ML-DFT-r2SCAN predicts that MgFe4O7 (C2/c) has a first-order pressure coefficient of the electronic gap of -5 meV/GPa. ML-DFT-r2SCAN gives BeNiGe2P4 (I-4) a first-order pressure coefficient of the electronic gap of -14 meV/GPa. ML-r2SCAN+rVV10 gives AgAsPS5 (C2) a first-order pressure coefficient of the electronic gap of -106 meV/GPa. ML-r2SCAN+rVV10 gives Ba2Sr2SnB2S8 (P2/m) a first-order pressure coefficient of the electronic gap of -84 meV/GPa. ML-r2SCAN+U predicts that Mg9Mn3(PO4)8 (P-1) has a first-order pressure coefficient of the electronic gap of 1 meV/GPa. ML-DFT-r2SCAN gives CoSnF6 (R-3) a first-order pressure coefficient of the electronic gap of 4 meV/GPa. ML-r2SCAN+rVV10 gives ZrSe3 (P21/m) a first-order pressure coefficient of the electronic gap of -119 meV/GPa. ML-DFT-r2SCAN predicts that SrMg2O3 (Cmc21) has a first-order pressure coefficient of the electronic gap of 46 meV/GPa. ML-r2SCAN+rVV10 predicts that ScCl3 (C2/m) has a first-order pressure coefficient of the electronic gap of -159 meV/GPa. ML-DFT-r2SCAN gives RhAlO3 (R-3c) a first-order pressure coefficient of the electronic gap of 13 meV/GPa. ML-r2SCAN+U+rVV10 predicts that HfCr2O9 (Cmc21) has a first-order pressure coefficient of the electronic gap of -47 meV/GPa. ML-DFT-r2SCAN gives Cr2CoPbS4 (Pc) a first-order pressure coefficient of the electronic gap of -27 meV/GPa. ML-DFT-r2SCAN predicts that Rb2HgGe (Cmcm) has a first-order pressure coefficient of the electronic gap of -23 meV/GPa. ML-DFT-r2SCAN predicts that Ba3Nb2O9 (R-3c) has a first-order pressure coefficient of the electronic gap of 0 meV/GPa. ML-r2SCAN+rVV10 gives Ga4Se3O3 (P21/c) a first-order pressure coefficient of the electronic gap of 39 meV/GPa. ML-DFT-r2SCAN gives AcMg2H7 (P41212) a first-order pressure coefficient of the electronic gap of 13 meV/GPa. ML-r2SCAN+rVV10 gives KSn(Fe2O4)F (P21/c) a first-order pressure coefficient of the electronic gap of 11 meV/GPa. ML-r2SCAN+U gives PrCr3(BO3)4 (R32) (remark: 4f levels left out) a first-order pressure coefficient of the electronic gap of 21 meV/GPa. ML-DFT-r2SCAN gives InHf2(NO4)3 (R-3c) a first-order pressure coefficient of the electronic gap of -33 meV/GPa. ML-DFT-r2SCAN predicts that Sr6Ca4Si5Sb10F10 (P-1) has a first-order pressure coefficient of the electronic gap of -15 meV/GPa. ML-r2SCAN+rVV10 predicts that TiSnS6 (C2/m) has a first-order pressure coefficient of the electronic gap of -43 meV/GPa. ML-DFT-r2SCAN predicts that Cs2Cu3S4 (Cmcm) has a first-order pressure coefficient of the electronic gap of -18 meV/GPa. ML-DFT-r2SCAN gives NaCuVO4 (Pnma) a first-order pressure coefficient of the electronic gap of -12 meV/GPa. ML-DFT-r2SCAN gives CeYTe3 (C2/c) a first-order pressure coefficient of the electronic gap of -91 meV/GPa.